Surrogate-model predictions

| Compound | Functional | Remark | Work of separation [J/m²] |
|---|---|---|---|
| I4/mmm KrF2(101) on F-43m BN(110) | ML-r2SCAN+rVV10 | - | 2.22 |
| InSe(0001) (P6_3/mmc) on a RbTmO2(0001) (R-3m) substrate | ML-r2SCAN+rVV10 | - | 0.27 |
| WC(11-20) (P-6m2) on a CuInSe2(103) (I-42d) substrate | ML-r2SCAN+rVV10 | this method failed a lab check: work of separation | 2.39 |
| Ru-ended caesium chloride-type RuSi(111)–Tl(0001) interface | ML-r2SCAN+rVV10 | this method has passed no lab check, and failed one on pairs that react | 1.86 |
| YCu5(10-10) (P6/mmm) on a TaIr3(111) (Pm-3m) substrate | ML-r2SCAN+rVV10 | - | 3.91 |
| Dy2O2Te(103) (I4/mmm) on a KYS2(10-14) (R-3m) substrate | ML-r2SCAN+rVV10 | - | 1.04 |
| rock salt-type LiCl(110)–Rh(001) interface | ML-r2SCAN+rVV10 | this method failed a lab check: a work of adhesion's change between two substrates | 0.77 |
| P4/mmm MnPd(001) on Fd-3m Ti2C(100) | ML-r2SCAN+rVV10 | - | 3.33 |
| AlTaO4(010) (Pbcn) on a SnSe2(0001) (P-3m1) substrate | ML-r2SCAN+rVV10 | - | 0.43 |
| Nb3Al2C(100) (P4_132) on a Nb3B2(100) (P4/mbm) substrate | ML-r2SCAN+rVV10 | - | 4.29 |
| Fe(100) (Im-3m) on a Nd2O2S(0001) (P-3m1) substrate | ML-r2SCAN+rVV10 | this method failed a lab check: work of separation | 1.53 |
| Bi(0001) (R-3m) on a CaMg2As2(10-11) (P-3m1) substrate | ML-r2SCAN+rVV10 | this method failed a lab check: work of separation | 0.44 |
| CaSnO3(01-12) (R-3) on a CdS(110) (F-43m) substrate | ML-r2SCAN+rVV10 | - | 0.71 |
| Zr5Te4(110) (I4/m) on a Ta(110) (Im-3m) substrate | ML-r2SCAN+rVV10 | - | 2.1 |
| Pm-3m TbMg(100) on Pmmn Ag3Sn(001) | ML-r2SCAN+rVV10 | - | 2.46 |
| Fm-3m LaMg3(110) on Pna21 ZnSiN2(010) | ML-r2SCAN+rVV10 | this method failed a lab check: work of separation | 2.16 |
| SrHg(111) (Pm-3m) on an AlF3(0001) (R-3c) substrate | ML-r2SCAN+rVV10 | this method failed a lab check: work of separation | 1.48 |
| I4/mmm NbPd3(101) on P-3m1 CaI2(0001) | ML-r2SCAN+rVV10 | this method failed a lab check: work of separation | 0.59 |
| P63/m Ti3Se4(10-10) on Cmcm Al2TiO5(010) | ML-r2SCAN+rVV10 | this method failed a lab check: work of separation | 1.35 |
| Rh2P(100) (Fm-3m) on a ScPtSb(100) (F-43m) substrate | ML-r2SCAN+rVV10 | this method failed a lab check: work of separation | 3.22 |
| B-type pentoxide-type Nb2O5(100)–Ir(111) interface | ML-r2SCAN+rVV10 | this method failed a lab check: a work of adhesion's change between two substrates | 1.26 |
| P-3m1 Pr2O2Se(01-11) on R-3m RbTmS2(10-11) | ML-r2SCAN+rVV10 | - | 0.8 |
| CoB(210) (Pnma) on a CaH2(011) (Pnma) substrate | ML-r2SCAN+rVV10 | this method failed a lab check: work of separation | 1.7 |
| Fm-3m Al(111) on Fm-3m Co2FeAl(111) | ML-r2SCAN+rVV10 | - | 4.27 |